Estimates, from a fitted model

# ML-estimated bandgap [eV]; ML-estimated volume per atom [Å³]; ML-estimated thermal conductivity k [W m⁻¹ K⁻¹]; ML-estimated Debye temperature θ_D [K]; ML-estimated shear modulus G [GPa]
NaPrS2 3.33, 24.4, 2.54, 294, 27.3
Cs2AgBi0.93Sb0.07Br6 2.14, 36.2, 0.351, 137, 8.9
La2Zr1.94Ti0.06O7 4.68, 14.14, 1.79, 508, 84
Ta0.85P0.15IrSn (F-43m) 1.54, 19.34, 5.6, 282, 77
CdGdCl5 5.06, 25.0, 0.93, 197, 12.4
LaV2BiO8 2.62, 13.95, 1.69, 325, 35.5
Ga4Sb3Se10 1.60, 26.7, 1.03, 190, 15.6
PbTa2SeO6 2.68, 14.64, 1.55, 314, 59
Ge0.02Te0.06Pb0.94Se0.98 0.23, 28.9, 1.19, 168, 25.1
Na2Rb2InS12 2.42, 25.8, 0.84, 218, 10.3
Pb3MgTa2O9 3.68, 13.38, 1.46, 327, 62
Br6NbRb2 1.36, 33.0, 0.475, 120, 5.7
Si2CF3.4Te0.6 4.33, 17.74, 2.39, 224, 9.9
BaB2O3F2 7.99, 11.60, 4.13, 420, 39.3
CuInS0.2Se1.8 0.98, 23.9, 2.76, 226, 22.3
EuSb2H7SiNO8 2.79, 11.27, 1.27, 323, 20.6
LiTi2YbO6 3.49, 10.86, 3.28, 541, 79
Rb3AlTe3 2.78, 41.7, 0.61, 128, 6.6
Ni3SeS6 0.48, 16.27, 3.76, 385, 48.8
GaSb2Sn2O4 1.42, 19.34, 2.75, 262, 27.1
In8S12.41Te2.59 1.99, 25.1, 0.93, 214, 17.5
B4Ge0.15C0.85 1.80, 7.96, 57, 1326, 178
CuInSi0.4Sn0.6S4 1.79, 21.7, 1.30, 259, 22.6
Cd0.9AgHg0.1PSe3 1.93, 24.2, 0.58, 169, 14.3
Fe2Ru2O7 0.78, 10.27, 10.2, 554, 88
CuIr2O4 0.74, 11.13, 7.7, 298, 47.8
Cs2AgBiBr4.81I1.19 2.19, 37.7, 0.314, 132, 8.6
NaSrIn5O9 3.54, 13.04, 2.89, 383, 53
Ge0.1Pb0.9Se0.8S0.2 0.31, 27.8, 0.87, 172, 24.3
GdInSe3 1.40, 26.0, 0.86, 204, 22.7
B0.87Ga0.13As 1.77, 14.73, 177, 584, 107
RbK0.1Cs4.9Be8O11 5.33, 16.29, 1.60, 309, 24.5